Estimates for ideal, clean interfaces

We ran ML-estimated r²SCAN+rVV10 on trigonal HfS2(0001) with a rhombohedral PtTe(0001) overlayer (remark: this method failed a lab check: work of separation) and found that its interfacial work of separation is 0.31 J/m2.
We ran ML-estimated r²SCAN+rVV10 on P42/mnm IrO2(101) on P6/mmm LaGa2(0001) and found that its interfacial work of separation is 4.17 J/m2.
We ran ML-estimated r²SCAN+rVV10 on bixbyite-type Pr2O3(100) with a face-centered cubic Al(100) overlayer (remark: this method failed a lab check: work of separation) and found that its interfacial work of separation is 1.18 J/m2.
We ran ML-estimated r²SCAN+rVV10 on tetragonal ZrAl3(101) with a hexagonal Sc5Ge3(10-10) overlayer and found that its interfacial work of separation is 2.72 J/m2.
We ran ML-estimated r²SCAN+rVV10 on rhombohedral GeSb2Te4(0001) with a face-centered cubic Al(110) overlayer (remark: this method failed a lab check: work of separation) and found that its interfacial work of separation is 0.56 J/m2.
When Ni(001) on TaN-ended Ta2N(10−11) (ε-Fe2N structure) is calculated with ML-estimated r²SCAN+rVV10 (remark: this method has passed no lab check, and failed one on pairs that react), the interfacial work of separation is 3.57 J/m2.
When I41md NbP(001) on Fm-3m NdSb(100) is calculated with ML-estimated r²SCAN+rVV10, the interfacial work of separation is 2.38 J/m2.
We ran ML-estimated r²SCAN+rVV10 on cubic CoAl(110) with a hexagonal MoC(11-20) overlayer and found that its interfacial work of separation is 3.8 J/m2.
We ran ML-estimated r²SCAN+rVV10 on double perovskite Ca3WO6(010) with an α-SrTa2O6(100) overlayer and found that its interfacial work of separation is 2.46 J/m2.
When Fd-3m ZrW2(110) on Cmc21 Ge2ON2(110) is calculated with ML-estimated r²SCAN+rVV10 (remark: this method failed a lab check: work of separation), the interfacial work of separation is 3.51 J/m2.
When rhombohedral Sb(0001) with a cubic LaPd3(111) overlayer is calculated with ML-estimated r²SCAN+rVV10, the interfacial work of separation is 1.42 J/m2.
We ran ML-estimated r²SCAN+rVV10 on Pm-3m LaB6(111) on R-3c InF3(0001) (remark: this method failed a lab check: work of separation) and found that its interfacial work of separation is 0.9 J/m2.
When tetragonal Ni2B(101) with a bct In(110) overlayer is calculated with ML-estimated r²SCAN+rVV10, the interfacial work of separation is 2.74 J/m2.
We ran ML-estimated r²SCAN+rVV10 on I4/mmm In(001) on R-3m Th3N4(0001) (remark: this method failed a lab check: work of separation) and found that its interfacial work of separation is 0.84 J/m2.
When rhombohedral Pd20Te7(01-12) with a face-centered cubic Pd(100) overlayer is calculated with ML-estimated r²SCAN+rVV10, the interfacial work of separation is 2.84 J/m2.
When In(101)/Li3PO4(010) (lithiophosphate type) is calculated with ML-estimated r²SCAN+rVV10 (remark: this method failed a lab check: a work of adhesion's change between two substrates), the interfacial work of separation is 0.35 J/m2.
When tetragonal CuAlS2(101) with a rhombohedral Al2O3(0001) overlayer is calculated with ML-estimated r²SCAN+rVV10, the interfacial work of separation is 0.64 J/m2.
When P21/c La2SiO5(010) on P-1 Te3SeO8(001) is calculated with ML-estimated r²SCAN+rVV10, the interfacial work of separation is 0.61 J/m2.
When orthorhombic YAlO3(100) with a cubic TiIr3(110) overlayer is calculated with ML-estimated r²SCAN+rVV10 (remark: this method failed a lab check: work of separation), the interfacial work of separation is 2.58 J/m2.
When tetragonal Ba2ZnN2(101) with a cubic TiC(100) overlayer is calculated with ML-estimated r²SCAN+rVV10 (remark: this method failed a lab check: work of separation), the interfacial work of separation is 0.63 J/m2.
We ran ML-estimated r²SCAN+rVV10 on cubic TiIr3(110) with an oP10-CrB4(001) overlayer and found that its interfacial work of separation is 4.59 J/m2.
We ran ML-estimated r²SCAN+rVV10 on cubic BaSnO3(100) with a L12 PaIr3(111) overlayer (remark: this method failed a lab check: work of separation) and found that its interfacial work of separation is 2.63 J/m2.
When Rh(111)/TiSi-terminated Ti5Si3(0001) (Mn5Si3 type) is calculated with ML-estimated r²SCAN+rVV10 (remark: this method has passed no lab check, and failed one on pairs that react), the interfacial work of separation is 5.4 J/m2.
When hexagonal CdSe(0001)A with a rhombohedral Al4C3(0001) overlayer is calculated with ML-estimated r²SCAN+rVV10, the interfacial work of separation is 0.28 J/m2.